Rough figures, taken from calculations and perturbed at random

When the B-on-Si substitution next to one H atom in an interstitial position in α-quartz SiO2 is calculated with approximate HSE06 (remark: B_Si–H_i(-2) is lower with its parts further apart; the host may rearrange around B_Si–H_i(-2)), the location of ε(0/-2) above the valence band edge is 6.77 eV.
When a complex of Li occupying one Zn site and Si occupying one Ga site at nearest-neighbour separation in crystalline InGaZnO4, with Ga and Zn ordered in rows is calculated with approximate HSE06, the thermodynamic +1/0 level above the valence band is 1.1 eV.
We ran approximate HSE06 on the Ca_Zr-Mg_Zr pair in monoclinic ZrO2 (remark: the host may rearrange around Ca_Zr–Mg_Zr(-1); the host may rearrange around Ca_Zr–Mg_Zr(-2)) and found that its ε(-1/-2) − E_V is 1.62 eV.
When a nitrogen interstitial in 4H-SiC is calculated with approximate HSE06 (remark: N_i can rearrange into a lower defect), the ε(0/-1) above the valence band maximum is 2.02 eV.
When a complex of a Zr_Hf substitution and a missing O atom in monoclinic HfO2 is calculated with approximate HSE06, the transition level above valence band (+1/0) is 3.9 eV.
When a nearest-neighbor pair of Li on the Ga site and C substituting for Ga in wurtzite GaN in P63mc is calculated with approximate HSE06 (remark: the host may rearrange around C_Ga–Li_Ga(+2)), the +2/+1 thermodynamic level (from VBM) is 0.44 eV.
When the W_Hf-V_Hf pair in Hf0.5Zr0.5O2 in hafnia's polar orthorhombic form, with Hf and Zr in alternate (001) planes is calculated with approximate HSE06 (remark: W_Hf–v_Hf can rearrange into a lower defect; a level of W_Hf–v_Hf may be missing), the ε(-2/-3) above the valence band maximum is 3.86 eV.
When a N vacancy beside a Ge atom occupying a Si site in β-Si3N4 is calculated with approximate HSE06, the transition level for 0/-1 relative to the VBM is 2.38 eV.
When C on Al's site next to a vacancy of O in α-Al2O3 in R-3c is calculated with approximate HSE06 (remark: C_Al–v_O(+3) may not be converged; C_Al–v_O can rearrange into a lower defect), the transition level above valence band (+3/+1) is 3.1 eV.
When the 1NN complex of the Si-on-In substitution with the P monovacancy in zinc-blende InP in F-43m is calculated with approximate HSE06 (remark: at or just beyond a band edge in HSE06), the ε(0/-1) above the valence band maximum is 1.74 eV.
We ran approximate HSE06 on the Al_Ga substitutional defect in the first coordination shell of a single S atom replacing O in β-Ga2O3 in C2/m (remark: the host may rearrange around Al_Ga–S_O(+4)) and found that its transition level above valence band (+4/+2) is 1.69 eV.
When Si occupying one Ga site next to Te on the As sublattice in zinc-blende GaAs is calculated with approximate HSE06, the transition level above valence band (+2/0) is 1.4 eV.
When one B atom in place of a host Si atom adjacent to a single N atom replacing O in hafnon (HfSiO4) is calculated with approximate HSE06 (remark: B_Si–N_O(+1) has rearranged away from the named sites), the thermodynamic charge transition level (+3/+1) from the valence band is 2 eV.
We ran approximate HSE06 on the N vacancy in hexagonal BN and found that its +1/0 charge-state transition energy above the VBM is 2.93 eV.
When the Ta-on-W substitution in the first coordination shell of N substituting for S in 2H-WS2 in P63/mmc is calculated with approximate HSE06, the (0/-1) level measured from the valence band maximum is 0.15 eV.
When a nearest-neighbor pair of a vacant aluminum site and carbon substituting for arsenic in zinc-blende AlAs in F-43m is calculated with approximate HSE06 (remark: C_As–v_Al can rearrange into a lower defect), the -2/-3 ionization level above the VBM is 1.73 eV.
When C on the Ge sublattice immediately neighbouring substitutional N on the Ge site in Ge-I is calculated with approximate HSE06, the -1/-2 thermodynamic level (from VBM) is 0.32 eV.
We ran approximate HSE06 on a Mg_Ti substitution in rutile TiO2 (remark: sensitive to the host's soft mode) and found that its E(0/-2) − E_VBM is 0.74 eV.
When a nearest-neighbor pair of a vacancy on the Si site and Ge on the Si site in silicon is calculated with approximate HSE06, the +2/+1 level, VBM-referenced is 0.33 eV.
When N substituting for O in c-In2O3 is calculated with approximate HSE06, the transition level above valence band (+2/0) is 1.76 eV.
When the Ag_Zn-H_i complex in wurtzite ZnO is calculated with approximate HSE06, the (+1/0) level measured from the valence band maximum is 1.13 eV.
When a complex of Al in place of one Sn atom and N replacing an O atom in tetragonal rutile SnO2 is calculated with approximate HSE06 (remark: Al_Sn–N_O(+3) has rearranged away from the named sites), the position of the +3/-1 level above the VBM is 1.77 eV.
We ran approximate HSE06 on the Si vacancy beside a V_Si vacancy in SiGe, ordered as zinc blende (the real alloy is random) (remark: v_Si–v_Si(0) can rearrange into a lower defect; v_Si–v_Si(-2) can rearrange into a lower defect; v_Si–v_Si can rearrange into a lower defect) and found that its (0/-2) level measured from the valence band maximum is 0.78 eV.
When Al in place of one Si atom paired with a H atom at an interstitial site in Si2N2O in Cmc21 is calculated with approximate HSE06, the energy of the +1/0 transition above the valence band top is 0.32 eV.
When Al occupying one C site directly beside one H atom in an interstitial position in cubic diamond (C) is calculated with approximate HSE06, the thermodynamic charge transition level (-1/-2) from the valence band is 4.86 eV.
We ran approximate HSE06 on a complex of a vacancy on the N sublattice and one Ca atom in place of a host Al atom at nearest-neighbour separation in w-AlN and found that its ε(-1/-2) above the valence band maximum is 5.19 eV.
We ran approximate HSE06 on Zr replacing an Y atom beside Hf in place of one Y atom in cubic Y2O3 in Ia-3 and found that its +2/+1 charge-state transition energy above the VBM is 5.05 eV.
When the V_Be defect in the first coordination shell of a vacancy on the Be sublattice in wurtzite BeO is calculated with approximate HSE06 (remark: v_Be–v_Be can rearrange into a lower defect), the (0/-1) level measured from the valence band maximum is 1.89 eV.
When an O vacancy in bixbyite Sc2O3 is calculated with approximate HSE06, the +2/+1 level, VBM-referenced is 3.39 eV.
We ran approximate HSE06 on a H_i interstitial in zinc-blende ZnSe in F-43m and found that its transition level above valence band (+1/-1) is 1.66 eV.